A fitted model's guesses for real and hypothetical materials

[ML-r2SCAN+rVV10 with HSE06 band edges] P42/mnm TiO2(110) on P3221 SiO2(10-10), fit 4: hole barrier from TiO₂ into SiO₂ = 0.96 eV
[ML-RPBE] La₂NiO₅ (P2₁), (011) surface plane: ΔE_H (RPBE) = -2.13 eV
[ML-r²SCAN] La₂SnO₄ (I4/mmm), (105) surface plane: E_vac − EF = 3.18 eV
[ML-r2SCAN+rVV10 with HSE06 band edges] ZrS₂(0001) [P-3m1] with a RbNdS₂(0001) [R-3m] overlayer (remark: 4f levels left out): hole barrier from RbNdS₂ into ZrS₂ = 1.11 eV